A fitted model's guesses for materials that may not exist (not simulated directly).

ML-HSE06 run on Co2Ni2Be3Bi (P4/nmm, No. 129) finished: estimated band gap with spin-orbit coupling = 0.04 eV
ML-r2SCAN+rVV10 shifted to the HSE06 gap run on Ba4GeTeI2 (P2/m, No. 10) finished: estimated onset above band gap = 0.109 eV